# Properties predicted by machine learning

When ZnIrVO(PO₄)₂ (No. 62) is calculated with ML-r²SCAN+U, the valence-band hole effective mass is 3.4 mₑ.
We ran ML-r²SCAN+rVV10 on amorphous Ge35S17Te48 (remark: a learned potential made the glass) and found that its energy of formation from the elements is -0.02 eV per atom.
We ran ML-r²SCAN+U+rVV10 on MgMnGeO₄(001) surface (No. 1) and found that its ionisation energy is 5.55 eV.
We ran ML-r²SCAN+rVV10 on Cd₄(OH)S₃Cl (No. 11) and found that its enthalpy of formation is -0.96 eV per atom.
When amorphous tantalum hafnium silicon oxide (Hf/(Ta+Hf+Si) = 0.28, Si/(Ta+Hf+Si) = 0.26) is calculated with ML-r²SCAN+rVV10 (remark: a learned potential made the glass), the energy of formation from the elements is -3.17 eV per atom.
We ran ML-r2SCAN on a dilute Zr solute in Sn (I41/amd) and found that its solution energy relative to the elemental solute is 0.24 eV.
We ran ML-r²SCAN+rVV10 on I-43m Pd16S7(110) on R-3m As(0001) (remark: this method failed a lab check) and found that its work of separation is 1.66 J/m2.
We ran ML-r²SCAN with HSE06 band edges on an Al_Sc center in Mn₂CdScTe₂S₂ (No. 42) (growth conditions most conducive to defect formation) (remark: further charges may be stable) and found that its E_form (EF at midgap) is 0.67 eV.